Neural-network predictions for known or invented materials:

With ML-HSE06 + SOC, we obtain for the junction between In<sub>0.125</sub>Ga<sub>0.875</sub>As<sub>0.6875</sub>P<sub>0.3125</sub> and In<sub>0.375</sub>Al<sub>0.1875</sub>Ga<sub>0.4375</sub>As, strained to GaAs (110) an estimated bandgap of the second layer of 1.16 eV. With ML-HSE06 + SOC, we obtain for the junction between GaAs<sub>0.125</sub>Sb<sub>0.875</sub> and AlAs<sub>0.25</sub>Sb<sub>0.75</sub>, strained to InAs<sub>0.6875</sub>Sb<sub>0.3125</sub> (001) an estimated bandgap of the second layer of 1.20 eV. Calculations on In0.6875Al0.3125As0.9375Sb0.0625/In0.0625Al0.3125Ga0.625Sb on InAs(001) with ML-HSE06 + SOC yield an estimated bandgap of the second layer of 0.94 eV. Calculations on the junction between Al<sub>0.625</sub>Ga<sub>0.375</sub>N and Cd<sub>0.1875</sub>Zn<sub>0.8125</sub>O, strained to ZnO (10−10) with ML-HSE06 + SOC yield an estimated bandgap of the second layer of 2.07 eV. With ML-HSE06 + SOC, we obtain for the junction between In<sub>0.375</sub>Ga<sub>0.625</sub>As and In<sub>0.75</sub>Ga<sub>0.25</sub>P, strained to GaAs (001) an estimated bandgap of the second layer of 1.61 eV. Calculations on Al0.75Ga0.25As/Al0.6875Ga0.3125As on InP(001) with ML-HSE06 + SOC yield an estimated bandgap of the second layer of 1.55 eV. Calculations on the junction between In<sub>0.875</sub>Ga<sub>0.125</sub>As and indium phosphide, strained to GaSb (001) with ML-HSE06 + SOC yield an estimated bandgap of the second layer of 0.91 eV. Calculations on the junction between In<sub>0.8125</sub>Al<sub>0.1875</sub>As and AlAs<sub>0.3125</sub>Sb<sub>0.6875</sub>, strained to InP (001) with ML-HSE06 + SOC yield an estimated bandgap of the second layer of 1.33 eV. Calculations on InAs0.125P0.875/Zn0.3125Cd0.6875S0.4375Se0.5625 on InP(001) with ML-HSE06 + SOC yield an estimated bandgap of the second layer of 1.81 eV. Calculations on In0.8125Ga0.1875As0.5625P0.4375/Al0.625Ga0.375As0.1875Sb0.8125 on InP(001) with ML-HSE06 + SOC yield an estimated bandgap of the second layer of 1.14 eV. Calculations on the junction between germanium and Al<sub>0.1875</sub>Ga<sub>0.8125</sub>As, strained to Si<sub>0.75</sub>Ge<sub>0.25</sub> (001) with ML-HSE06 + SOC yield an estimated bandgap of the second layer of 1.40 eV. Calculations on the junction between Si<sub>0.6875</sub>Ge<sub>0.3125</sub> and Si<sub>0.59375</sub>Ge<sub>0.40625</sub>, strained to Si<sub>0.21875</sub>Ge<sub>0.78125</sub> (001) with ML-HSE06 + SOC yield an estimated bandgap of the second layer of 0.75 eV.